# ML estimates

ML-DFT-r2SCAN predicts that amorphous Al-Si-Ta-O (cation ratio Al:Si:Ta = 57:28:15) (remark: a learned potential made the glass) has a formation energy of -3.02 eV atom⁻¹.
ML-DFT-r2SCAN predicts that amorphous Sb97Y3 oxynitride with 10% N (remark: a learned potential made the glass) has a formation energy of -1.57 eV atom⁻¹.
ML-r2SCAN+D3 predicts that amorphous gallium-germanium-silicon-selenium (11 at.% Ga, 6 at.% Ge, 15 at.% Si and 68 at.% Se) (remark: a learned potential made the glass) has a formation energy of -0.35 eV atom⁻¹.
ML-DFT-r2SCAN gives amorphous Si-La-Ta-O (cation ratio Si:La:Ta = 41:36:23) (remark: a learned potential made the glass) a formation energy of -3.25 eV atom⁻¹.
ML-DFT-r2SCAN gives amorphous Ge23.6Ta11.6O42.1N22.7 (remark: a learned potential made the glass) a formation energy of -1.76 eV atom⁻¹.
ML-DFT-r2SCAN predicts that amorphous Si18.9Sr15.9Al8.2O38.7N18.2 (remark: a learned potential made the glass) has a formation energy of -2.50 eV atom⁻¹.
ML-r2SCAN+D3 gives amorphous As11Te89 (remark: a learned potential made the glass) a formation energy of 0.12 eV atom⁻¹.
ML-r2SCAN+D3 predicts that amorphous As22Sb15Te63 (remark: a learned potential made the glass) has a formation energy of 0.07 eV atom⁻¹.